# Machine-learning estimates for real and hypothetical materials

[ML-r2SCAN+rVV10] Al3Sc(111) on Zr-ended CaZrO3(010) (orthorhombic perovskite structure) (remark: this method failed a lab check): interfacial work of separation = 1.32 J/m²
[ML-r2SCAN+rVV10] non-crystalline Ge17Si16Se16S51 (at.%) (remark: a learned potential made the glass): per-atom formation energy = -0.41 eV/atom
[ML-DFT-r2SCAN] CuZn10InS12 (P-1): electron effective mass = 0.211 m0
[ML-r2SCAN with HSE06 band edges] monoclinic ordered Ga0.75Al0.25N (Pm, No. 6), B_Ga defect (remark: further charges may be stable): transition level ε(+1/0) measured from the VBM = 0.24 eV